Estimates for ideal, clean interfaces

| Formula | Functional | Interfacial work of separation [J m⁻²] |
|---|---|---|
| Pt3Ge2(100) on Sb2Te(0001) | ML-predicted r2SCAN+rVV10 | 1.61 |